Surrogate-model predictions

- Y2SiO5 (001) with a CuPd (110) overlayer: ML-predicted r²SCAN+rVV10 (remark: this method failed a lab check: a work of adhesion's change between two substrates) work of interfacial separation per unit area 1.06 J/m2
- Cs2SnCl6 (111)/ZrSe2 (0001) junction: ML-predicted r²SCAN+rVV10 interface separation energy 0.23 J/m2